According to ML-r²SCAN, α-Na2MoO4 has an electronic part of the relative permittivity (εel) of 2.84. At the ML-r2SCAN+rVV10 level, orthorhombic NdRhO3(100) on orthorhombic YFeO3(110) (remark: this method failed a lab check) shows an ideal work of separation of 2.94 J m-2. At the ML-r²SCAN level, Hf3Ni deposited on a-ZrO2 (remark: a learned potential made the glass; this method failed a lab check) shows an effective work function (EWF) of 3.68 eV. According to ML-r2SCAN+rVV10, Ra4 S8 Si1 Sn1 in #26 has a me* of 0.71 mₑ. According to ML-r2SCAN+rVV10 with HSE06 band edges, trigonal Pr2O3(0001) on cubic InP(110) (remark: 4f levels left out) has a valence band lineup (Pr2O3 measured from InP) of -2.01 eV. According to ML-r²SCAN, a neutral vacancy on the Ir sublattice (V_Ir) in strontium iridium oxide SrIrO3 in #15 (Ir-rich) has a ΔEf of 0.36 eV. At the ML-HSE06 level, a Cl dopant on an O site (Cl_O) in zinc tantalum oxide ZnTaO3 in #2 (remark: further charges may be stable) shows a (0/−1) defect level above the top of the valence band of 2.16 eV. According to ML-r²SCAN, the (113) surface of YBiCu2O2Se2 in P4mm has a γ_surf of 0.63 J m-2. At the ML-HSE06 + spin-orbit coupling level, the In0.75Ga0.25As0.4375P0.5625/Al0.9375Ga0.0625As0.3125Sb0.6875 interface, coherently strained to (110)-oriented InAs0.3125P0.6875 (remark: this method failed a lab check) shows a conduction band lineup (Al0.9375Ga0.0625As0.3125Sb0.6875 measured from In0.75Ga0.25As0.4375P0.5625) of 0.86 eV. At the ML-r2SCAN+D3 level, a-Te0.76As0.16Ge0.08 (remark: a learned potential made the glass) shows an estimated bandgap without tail states of 0.94 eV. According to an ML model of a dielectric-dependent hybrid + spin-orbit coupling, the β-Al1.25In0.25Ga0.5O3/β-AlInxGa1−xO3 (x = 0.25) interface, coherently strained to (010)-oriented β-Ga2O3 (remark: this method failed a lab check) has a conduction band lineup (β-AlIn0.25Ga0.75O3 measured from β-Al1.25In0.25Ga0.5O3) of -0.13 eV. At the ML-r²SCAN level, Sr in Ti at 600 K shows a free energy of solute segregation to grain boundaries of -0.49 eV. According to ML-r2SCAN+U, the potassium plutonium fluoride K4PuF10 in #12 has an estimated VBM–CBM gap of 1.49 eV. At the ML-r²SCAN level, the (110) surface plane of niobium vanadium boride NbVB3 in #63 shows an energy of adsorption of H2O (r²SCAN meta-GGA) of -0.97 eV. According to ML-r²SCAN, a-La0.57W0.24Sr0.19O1.77 (remark: a learned potential made the glass) has an εs of 19.3. At the ML-r2SCAN+D3 level, a-Se0.7Al0.12Sb0.09As0.09 (remark: a learned potential made the glass) shows an estimated bandgap without tail states of 1.39 eV. According to ML-r²SCAN, the (131) surface of Mg6SeS5 in C2/m (from the bulk band edges) has an E_vac − E_VBM of 5.46 eV. According to ML-HSE06 + spin-orbit coupling, Al0.875Ga0.125As0.75P0.25/Ge on Si(001) (remark: this method failed a lab check) has a valence band lineup (Al0.875Ga0.125As0.75P0.25 measured from Ge) of -1.29 eV. According to ML-r²SCAN, the Y2C/Si(111) interface, with segregated Te has an interface energy E_int of -0.72 J m-2. According to ML-r2SCAN+rVV10, amorphous Ti57W23Hf20 oxide (remark: a learned potential made the glass) has a Young modulus of 93 GPa. According to ML-r2SCAN+rVV10, amorphous Si25.1Al6.1Ca4.7O64.1 (remark: a learned potential made the glass) has an energy of formation from the elements of -3.07 eV per atom. At the ML-HSE06 level, As1 Cu1 Ni2 O6 in #146 shows an estimated VBM–CBM gap of 1.42 eV. According to an ML model of the study of adsorption in HSE06+D4 (starting from r2SCAN's structures), the (210) surface plane of ruthenium nickel silicide RuNi2Si2 in #139 has a H adsorption energy (HSE06+D4) of -0.74 eV. According to an ML model of a dielectric-dependent hybrid + spin-orbit coupling, the BaTixGe1−xO3 (x = 0.5)/BaxSr1−xTiO3 (x = 0.5) interface, coherently strained to (001)-oriented LaScO3 (remark: this method failed a lab check) has a conduction band lineup (Ba0.5Sr0.5TiO3 measured from BaTi0.5Ge0.5O3) of -0.68 eV.